Machine-learning estimates, not calculations

estimated HSE06 predicts that migration of interstitial Nb in SiO2 (space group P3221) (α-quartz, charge 0) has a migration barrier of 0.86 eV.
estimated HSE06 gives a single O vacancy as a nearest neighbour of an extra C atom between lattice sites in theta-Al2O3 a binding energy of the pair in charge state -2 of 1.52 eV.
surrogate HSE06 gives vanadium on the Si site next to Ni on the Si site in 4H-CSi (remark: shallow levels aren't counted) a transition level above valence band (0/-1) of 1.3 eV.
ML-HSE06 gives a complex of carbon on the gallium site and substitutional carbon on the oxygen sublattice in β-Ga2O3 (remark: shallow levels aren't counted) a transition level above valence band (+3/+1) of 2.5 eV.
surrogate HSE06 gives Ti on Ga's site next to a vacancy of Zn in InGaZnO4 (space group P2/m) (an ordered alloy) a binding energy of the neutral pair of 2.42 eV.
ML-estimated HSE06 predicts that a nearest-neighbor pair of a missing Si atom and As at a Si site in beta-Si3N4 (space group P63/m) has an association energy for As_Si(+1) + v_Si(-3) → As_Si–v_Si(-2) of 2.19 eV.
ML-HSE06 gives the nearest-neighbour configuration of Li at a site normally held by Mo and a single Re atom replacing Mo in molybdenite (MoS2) (space group P63/mmc) a pair binding energy for a Fermi level at mid-gap of 1.17 eV.
ML-predicted HSE06 predicts that one Sr atom in place of a host Hf atom adjacent to the B-on-Hf substitution in monoclinic HfO2 has an energy lowering upon pairing, B_Hf(-1) + Sr_Hf(0) → B_Hf–Sr_Hf(-1) of 2.15 eV.
ML-HSE06 predicts that a nearest-neighbor pair of a C_i interstitial and a W_In substitution in bixbyite In2O3 (remark: shallow levels aren't counted) has a location of ε(+3/+2) above the valence band edge of 1.85 eV.
estimated HSE06 predicts that the nearest-neighbour pair of the Na-on-Sn substitution and C at a site normally held by O in litharge-type SnO has a binding energy (positive if they attract) (between neutral defects) of 0.49 eV.
ML-estimated hybrid DFT (HSE06) predicts that interstitial Li next to interstitial vanadium (V, which isn't a vacancy) in zinc-blende GaAs (space group F-43m) has an E_bind (positive if bound) for neutral pair from neutral constituents of 0.36 eV.
ML-estimated HSE06 predicts that Y on Zr's site next to Zn on Zr's site in Hf0.5Zr0.5O2 in hafnia's polar orthorhombic form, with Hf and Zr in alternate (001) planes has a E_B (neutral) of 0.83 eV.
ML-estimated HSE06 predicts that the As_In-Ge_In complex in zinc-blende InP has a binding energy for E_F pinned at the conduction band's bottom of 0.13 eV.
estimated HSE06 gives a nearest-neighbor pair of Mg at a Sc site and Fe at a Sc site in bixbyite Sc2O3 a binding energy (positive if they attract) (Fe_Sc(0) + Mg_Sc(-1) → Fe_Sc–Mg_Sc(-1)) of 0.09 eV.
ML-HSE06 gives a nearest-neighbor pair of Se on the O site and Ga in place of one Zr atom in monoclinic ZrO2 (space group P21/c) (remark: shallow levels aren't counted) a +5/+3 level relative to the VBM of 0.58 eV.
ML-HSE06 gives Re_Zn with a neighbouring V_Zn carrying total charge -1 in ZnO (space group P63mc) (wurtzite) a migration energy of 1.84 eV.